Predictions of a model fitted to DFT for possibly hypothetical materials (not calculations)

Compound & Symmetry & System & Functional & Formation energy [eV] \\
\hline
monoclinic Be₂B₂O₅ & C2 & neutral O vacancy (V_O), O-rich regime & ML-HSE06 & 6.85 \\
hexagonal CrAlTa₄C₃ & P6₃/mmc & neutral Al vacancy (V_Al), Al-rich regime & ML-r²SCAN & 2.68 \\